A fitted model's guesses for real and hypothetical materials:

formula & symmetry & case & theory & remark & formation energy with the Fermi level at midgap [eV] \\
\hline
calcium tellurate (CaTeO₄) & I4₁/a & calcium self-interstitial, in the growth limit that most favours this defect & ML-r²SCAN with HSE06 band edges & further charges may be stable & 2.64 \\